Estimated by a model fitted to DFT

At the ML-HSE06 level, Ag on Si's site next to interstitial Li in α-quartz SiO2 in P3221 (remark: shallow levels aren't counted) shows an E(+/0) - E_VBM of 0.73 eV.
At the ML-estimated HSE06 level, Mg on Zn's site next to Sb on Zn's site in wurtzite ZnO in P63mc (remark: shallow levels aren't counted) shows an E(2+/+) - E_VBM of 1.68 eV.
According to ML-HSE06, the (La(Hf)–Nb(Hf)) defect complex in polar orthorhombic HfO₂ in Pca2₁, No. 29 (remark: shallow levels aren't counted) has an E(-/2-) - E_VBM of 4.67 eV.
At the ML-estimated HSE06 level, the (Ag(Al)–P(Al)) defect complex in AlAs (remark: shallow levels aren't counted) shows an E(2+/+) - E_VBM of 0 eV.